Machine-learning estimates, not calculations

Task: estimate the estimated r2SCAN+rVV10 result for W2B (101) covered by RuAl (110) (remark: this method has passed no lab check, and failed one on pairs that react).
Answer: work of separation 4.8 J/m²

Q: What does estimated r2SCAN+rVV10 give for the monoclinic Co2Al9 (101)/hexagonal VP (10-10) interface?
A: The work of separation is 2.6 J/m².

Task: estimate the estimated r2SCAN+rVV10 result for the cubic LuRh2 (110)/cubic YPd3 (111) interface.
Answer: work of separation 3.2 J/m²

Q: What does estimated r2SCAN+rVV10 give for the hexagonal Ta3AlC2 (0001)/cubic FeRh (100) interface?
A: The work of separation is 4.7 J/m².